# A fitted model's guesses for real and hypothetical materials

Task: estimate the ML-DFT (r2SCAN) result for amorphous Sc36Ag33Al31 oxide (remark: a learned potential made the glass).
Answer: static relative permittivity ε<sub>r</sub> 15.1

Q: What does ML-DFT (r2SCAN) give for amorphous Si<sub>3</sub>Se<sub>72</sub>S<sub>25</sub> (remark: a learned potential made the glass)?
A: The static relative permittivity ε<sub>r</sub> is 6.76.

Q: What does ML-DFT (r2SCAN) give for amorphous 86TiO<sub>2</sub>·14ZrO<sub>2</sub> (remark: a learned potential made the glass)?
A: The static relative permittivity ε<sub>r</sub> is 31.1.

Q: What does ML-DFT (r2SCAN) give for amorphous Ta<sub>26</sub>Si<sub>8</sub>B<sub>35</sub>N<sub>31</sub> (mass density 2.801 g cm⁻³) (remark: a learned potential made the glass)?
A: The static relative permittivity ε<sub>r</sub> is 15.2.

Task: estimate the ML-DFT (r2SCAN) result for amorphous 31Bi<sub>2</sub>O<sub>3</sub>·45GeO<sub>2</sub>·18.6Nb<sub>2</sub>O<sub>5</sub>·5.4Al<sub>2</sub>O<sub>3</sub> (remark: a learned potential made the glass).
Answer: static relative permittivity ε<sub>r</sub> 18.9

Q: What does ML-DFT (r2SCAN) give for amorphous 74BaO·16SiO<sub>2</sub>·10TeO<sub>2</sub> (remark: a learned potential made the glass)?
A: The static relative permittivity ε<sub>r</sub> is 15.3.

Task: estimate the ML-DFT (r2SCAN) result for amorphous 49.3Al<sub>2</sub>O<sub>3</sub>·50.7TiO<sub>2</sub> (remark: a learned potential made the glass).
Answer: static relative permittivity ε<sub>r</sub> 14.1

Task: estimate the ML-DFT (r2SCAN) result for amorphous Zn62In33Sn5 oxide (remark: a learned potential made the glass).
Answer: static relative permittivity ε<sub>r</sub> 14.2

Task: estimate the ML-DFT (r2SCAN) result for amorphous Hf43Nb39Al18 oxide (remark: a learned potential made the glass).
Answer: static relative permittivity ε<sub>r</sub> 18.1

Task: estimate the ML-DFT (r2SCAN) result for amorphous Mo67Ge33 oxide (remark: a learned potential made the glass).
Answer: static relative permittivity ε<sub>r</sub> 9.4

Q: What does ML-DFT (r2SCAN) give for amorphous 40HfO<sub>2</sub>·35ZrO<sub>2</sub>·25TiO<sub>2</sub> (remark: a learned potential made the glass)?
A: The static relative permittivity ε<sub>r</sub> is 22.8.

Task: estimate the ML-DFT (r2SCAN) result for amorphous 57.4ZrO<sub>2</sub>·20.2HfO<sub>2</sub>·16TiO<sub>2</sub>·6.4Ta<sub>2</sub>O<sub>5</sub> (remark: a learned potential made the glass).
Answer: static relative permittivity ε<sub>r</sub> 22.8

Q: What does ML-DFT (r2SCAN) give for amorphous Ag42Si26In23Ga9 oxide (remark: a learned potential made the glass)?
A: The static relative permittivity ε<sub>r</sub> is 12.1.

Task: estimate the ML-DFT (r2SCAN) result for amorphous 28.8Ta<sub>2</sub>O<sub>5</sub>·15.1Bi<sub>2</sub>O<sub>3</sub>·28.8HfO<sub>2</sub>·27.3TiO<sub>2</sub> (remark: a learned potential made the glass).
Answer: static relative permittivity ε<sub>r</sub> 22.4

Task: estimate the ML-DFT (r2SCAN) result for amorphous Si37Sb16Te47 (remark: a learned potential made the glass).
Answer: static relative permittivity ε<sub>r</sub> 16.0

Q: What does ML-DFT (r2SCAN) give for amorphous 52ZrO<sub>2</sub>·24SrO·24TeO<sub>2</sub> (remark: a learned potential made the glass)?
A: The static relative permittivity ε<sub>r</sub> is 17.4.

Task: estimate the ML-DFT (r2SCAN) result for amorphous 49.3Al<sub>2</sub>O<sub>3</sub>·50.7BaO (remark: a learned potential made the glass).
Answer: static relative permittivity ε<sub>r</sub> 10.7

Task: estimate the ML-DFT (r2SCAN) result for amorphous Nb39Ta34Si27 oxide (remark: a learned potential made the glass).
Answer: static relative permittivity ε<sub>r</sub> 14.0

Task: estimate the ML-DFT (r2SCAN) result for amorphous Ge<sub>40</sub>Te<sub>17</sub>Se<sub>43</sub> (remark: a learned potential made the glass).
Answer: static relative permittivity ε<sub>r</sub> 15.8

Q: What does ML-DFT (r2SCAN) give for amorphous Pb<sub>81</sub>Ge<sub>19</sub> (remark: a learned potential made the glass)?
A: The static relative permittivity ε<sub>r</sub> is 27.7.

Q: What does ML-DFT (r2SCAN) give for amorphous 80SiO<sub>2</sub>·17.4GeO<sub>2</sub>·2.6Al<sub>2</sub>O<sub>3</sub> (remark: a learned potential made the glass)?
A: The static relative permittivity ε<sub>r</sub> is 4.16.

Q: What does ML-DFT (r2SCAN) give for amorphous Al<sub>0.51</sub>Hf<sub>0.49</sub>O<sub>0.681</sub>N<sub>0.709</sub> (remark: a learned potential made the glass)?
A: The static relative permittivity ε<sub>r</sub> is 16.8.

Q: What does ML-DFT (r2SCAN) give for amorphous 81.8Al<sub>2</sub>O<sub>3</sub>·18.2GeO<sub>2</sub> (remark: a learned potential made the glass)?
A: The static relative permittivity ε<sub>r</sub> is 8.8.

Task: estimate the ML-DFT (r2SCAN) result for amorphous Si37Al35Ca22Ti6 oxide (remark: a learned potential made the glass).
Answer: static relative permittivity ε<sub>r</sub> 7.7

Task: estimate the ML-DFT (r2SCAN) result for amorphous 43.2Y<sub>2</sub>O<sub>3</sub>·18.9Sc<sub>2</sub>O<sub>3</sub>·18Bi<sub>2</sub>O<sub>3</sub>·19.8ZrO<sub>2</sub> (remark: a learned potential made the glass).
Answer: static relative permittivity ε<sub>r</sub> 21.5

Q: What does ML-DFT (r2SCAN) give for amorphous 75.1TiO<sub>2</sub>·5.8B<sub>2</sub>O<sub>3</sub>·9.5ZrO<sub>2</sub>·9.5SrO (remark: a learned potential made the glass)?
A: The static relative permittivity ε<sub>r</sub> is 24.3.

Q: What does ML-DFT (r2SCAN) give for amorphous Ga<sub>0.65</sub>Mg<sub>0.22</sub>Y<sub>0.13</sub>O<sub>1.288</sub>N<sub>0.068</sub> (remark: a learned potential made the glass)?
A: The static relative permittivity ε<sub>r</sub> is 12.3.

Task: estimate the ML-DFT (r2SCAN) result for amorphous Ta<sub>20</sub>Ge<sub>35</sub>As<sub>15</sub>Se<sub>30</sub> (remark: a learned potential made the glass).
Answer: static relative permittivity ε<sub>r</sub> 19.6

Q: What does ML-DFT (r2SCAN) give for amorphous Zr<sub>0.97</sub>Ba<sub>0.03</sub>O<sub>1.267</sub>N<sub>0.469</sub> (remark: a learned potential made the glass)?
A: The static relative permittivity ε<sub>r</sub> is 26.9.

Task: estimate the ML-DFT (r2SCAN) result for amorphous Lu68Ti32 oxide (remark: a learned potential made the glass).
Answer: static relative permittivity ε<sub>r</sub> 18.3

Q: What does ML-DFT (r2SCAN) give for amorphous 25Al<sub>2</sub>O<sub>3</sub>·41.2TiO<sub>2</sub>·17.5HfO<sub>2</sub>·16.2ZrO<sub>2</sub> (remark: a learned potential made the glass)?
A: The static relative permittivity ε<sub>r</sub> is 17.8.

Task: estimate the ML-DFT (r2SCAN) result for amorphous 66.7Y<sub>2</sub>O<sub>3</sub>·33.3SiO<sub>2</sub> (remark: a learned potential made the glass).
Answer: static relative permittivity ε<sub>r</sub> 15.8